Estimates, from a fitted model

For each compound: ML-estimated band gap [electronvolts]; ML-estimated enthalpy of formation [eV/atom]; ML-estimated characteristic Debye temperature [K]; ML-estimated Young modulus [GPa]; ML-estimated high-frequency dielectric constant
Al3Pb10Br3O13 is 3.2 -1.74 190 48 4.55
CsPSe$_2$ is 2.1 -0.71 130 17 4.78
BeMn$_2$As$_{1.6}$P$_{0.4}$ is 1.0 -0.37 340 110 10.8
Al$_{1.99}$Ti$_{0.01}$O$_3$ (R-3c) is 7.2 -3.48 1000 440 3.02
Mn$_2$Te$_2$O$_9$ is 2.1 -1.49 450 150 4.37
Co0.39Sn0.61O2 is 1.6 -1.57 510 230 5.5
BaLi2SnO0.8S3.2 (I-42m) is 3.2 -1.63 280 58 4.43
Bi$_2$Te$_{0.2}$Se$_{2.8}$ is 0.38 -0.28 180 50 23.2
Sm$_{0.97}$Gd$_{0.03}$CoO$_{2.982}$ (Pnma) is 1.2 -2.61 480 240 6.1
Na$_2$PdS$_2$ is 1.4 -0.97 270 46 5.6
Mg$_{0.05}$Zn$_{7.95}$TeSe$_7$ is 2.4 -0.83 270 73 6.2
Hg$_3$ErCl$_6$ is 3.3 -1.40 130 22 3.87
RbEuBiS$_3$ is 1.2 -1.40 190 46 6.3
Al0.8In0.2As0.75Sb0.25 is 1.7 -0.44 320 90 9.2
Cd$_3$GeS$_5$ is 2.6 -0.68 230 51 5.6
NaB$_3$P$_2$S$_{9.95}$Se$_{0.05}$ (I4$_1$/a) is 3.4 -0.54 260 28 4.44